Surrogate-model predictions for possibly hypothetical materials:

Compound & Space group & Theory & Distance to the next conduction band [eV] \\
\hline
DyAgGeSeO2 & P1, #1 & ML-DFT (r2SCAN) & 0.69 \\
TeMnO4 & P1, #1 & ML-DFT (r2SCAN) & 2.25 \\
potassium praseodymium hafnium hydride K2PrHfH9 & Cccm, #66 & ML-DFT (r2SCAN) & 0.23 \\
SrAs2N4 & P21/c, #14 & ML-DFT (r2SCAN) & 0.47 \\
sodium scandium aluminum oxide NaScAl2O5 & P21/c, #14 & ML-DFT (r2SCAN) & 0.22 \\
RbCs2Cd2F7 & I4/mmm & ML-r2SCAN+rVV10 & 1.08 \\
Cs2CdSnCl2F4 & P21/m, #11 & ML-r2SCAN+rVV10 & 0.57 \\
C32H28N6NiO4 & P-1, #2 & ML-r2SCAN+rVV10 & 0.19 \\
Ga2BAs3O12 & P63/m, #176 & ML-DFT (r2SCAN) & 1.07 \\
scandium uranium oxide Sc6UO12 & R-3, #148 & ML-DFT (r2SCAN) & 0.19 \\
lead bismuth vanadium selenide PbBiVSe5 & C2/m, #12 & ML-DFT (r2SCAN) & 0.23 \\
Tl4IBr3 & Cmmm & ML-r2SCAN+rVV10 & 0.38 \\